Machine-learning estimates, not calculations

Calculations on TaNi2 (112) (I4/mmm) on a RbCl (100) (Fm-3m) substrate with ML-estimated r²SCAN+rVV10 (remark: this method failed a lab check: work of separation) yield a W_sep of 1.2 J m-2.
With ML-estimated r²SCAN+rVV10, we obtain for MgTe (11-20) (P63mc) on a Bi2Se3O10 (100) (C2/c) substrate a W_sep of 0.5 J m-2.
With ML-estimated r²SCAN+rVV10, we obtain for P63/mmc Hf(10-10) on Cmcm TaB(010) a W_sep of 5.3 J m-2.
Calculations on In (110) (I4/mmm) on a V2C (111) (Pbcn) substrate with ML-estimated r²SCAN+rVV10 yield a W_sep of 2.6 J m-2.